{"compound": "amorphous zirconium hafnium titanium oxide (Hf/(Zr+Hf+Ti) = 0.44, Ti/(Zr+Hf+Ti) = 0.08)", "method": "ML-r²SCAN", "remark": "a learned potential made the glass", "static relative permittivity": 21.9}
{"compound": "a-Si-Al-O-N (cation ratio Si:Al = 69:31, N/(N+O) = 0.14)", "method": "ML-r²SCAN", "remark": "a learned potential made the glass", "static relative permittivity": 5.51}
{"compound": "a-SiSnPOx (Si:Sn:P = 51:29:20)", "method": "ML-r²SCAN", "remark": "a learned potential made the glass", "static relative permittivity": 6.06}
{"compound": "a-LaBiHfOx (La:Bi:Hf = 75:21:4)", "method": "ML-r²SCAN", "remark": "a learned potential made the glass", "static relative permittivity": 25.1}
{"compound": "amorphous zirconium hafnium silicon oxide (Hf/(Zr+Hf+Si) = 0.2, Si/(Zr+Hf+Si) = 0.09)", "method": "ML-r²SCAN", "remark": "a learned potential made the glass", "static relative permittivity": 20.9}
{"compound": "amorphous Ga23In17Se60", "method": "ML-r²SCAN", "remark": "a learned potential made the glass", "static relative permittivity": 14.4}
{"compound": "amorphous Te39Ti27As23W11 oxide", "method": "ML-r²SCAN", "remark": "a learned potential made the glass", "static relative permittivity": 19.1}
{"compound": "amorphous Sb21V20Se59", "method": "ML-r²SCAN", "remark": "a learned potential made the glass", "static relative permittivity": 21.9}
{"compound": "amorphous Zr60Mg22P18 oxide", "method": "ML-r²SCAN", "remark": "a learned potential made the glass", "static relative permittivity": 16.3}
{"compound": "a-Si-Zr-O-N (cation ratio Si:Zr = 83:17, N/(N+O) = 0.06)", "method": "ML-r²SCAN", "remark": "a learned potential made the glass", "static relative permittivity": 5.50}
{"compound": "a-Ca–Te–S (36 at.% Ca, 29 at.% Te and 35 at.% S)", "method": "ML-r²SCAN", "remark": "a learned potential made the glass", "static relative permittivity": 17.8}
{"compound": "a-Sb–B–Te–Se (49 at.% Sb, 9 at.% B, 19 at.% Te and 23 at.% Se)", "method": "ML-r²SCAN", "remark": "a learned potential made the glass", "static relative permittivity": 33.2}